Wherever a method is named below, the value is a machine-learned estimate of what it would give, not a calculation or measurement. Some random noise has been added.

The work of separation after relaxation that ML-r2SCAN assigns to an overlayer of Cu(111) on RuO2(100) (rutile structure) with N at a coverage of 1/3 ML at the buried interface (remark: not checked against measurements) is 1.1 J/m².
Turning to Cd(0001) bonded to baddeleyite-type ZrO2(111) with a sheet density of 1.2e15 Mg atoms per cm² in between (remark: not checked against measurements), the ML-r2SCAN relaxed work of separation (cost per unit area of detaching the film, with the impurity on the more favourable face) amounts to about 0.8 J/m2.
Question: For NiAl(110) on WSi-ended W5Si3-type W5Si3(110) with 0.58 ML of F where the two meet (remark: not checked against measurements), what is the relaxed work of separation (cost per unit area of detaching the film, with the impurity on the more favourable face) in ML-r2SCAN? Answer: about 0.31 J/m2.
Property: work of adhesion (energy per area to part the interface into relaxed surfaces, leaving the impurity where the energy is lower); system: an overlayer of Mo(110) on C-ended W2C(110) (ζ-Fe2N structure) with P impurities at 1.0e15 cm⁻² at the buried interface (remark: not checked against measurements); ML-r2SCAN value: about 1.2 J/m2.
Method: ML-r2SCAN; property: relaxed separation work; structure: an interface holding O at a coverage of 1.08 ML between Pb(001) and calcium hexaboride-type LaB6(111) (remark: not checked against measurements); value: 0.1 J/m2.
Based on ML-r2SCAN+rVV10, the separation energy per unit area (after relaxation, impurity kept on the side that minimizes the energy) for Ir(111) on Al2O3(01-12) (corundum structure) with 4.1e14 O atoms per square centimetre trapped beneath the film (remark: this method failed a lab check: a work of adhesion's change between two substrates) is estimated at about 1.1 J/m².
With ML-r2SCAN, the work of separation (relaxed separated slabs minus the joined interface, per unit area, with the impurity on its preferred side) for a layer of Zn(0001) on a substrate of anti-CdI2-type Ta2C(01-12) with 4.4 atoms of H per square nanometre sandwiched between them (remark: not checked against measurements) is 2.2 J/m².
In this work, the impurity-modified work of separation for an interface holding 11.0 atoms/nm² of Zr between Mo(110) and HfO2(001) (tetragonal zirconia structure) (remark: not checked against measurements) at the ML-r2SCAN level is 1.7 J/m2.
For Sb(0001) on Fe2P-type Pd2Si(11-21) with an amount of F equivalent to 1.43 ML between them (remark: this method has passed no lab check, and failed one on pairs that react), ML-r2SCAN+rVV10 gives the work of separation after relaxation as about 0.54 J/m2.
We report the ML-r2SCAN+rVV10 relaxed interfacial work of separation for HfO2(110) (polar orthorhombic hafnia structure) covered first with 6.8 atoms of B per square nanometre and then with Ta(110) (remark: this method failed a lab check: a work of adhesion's change between two substrates) as 2.0 J/m².
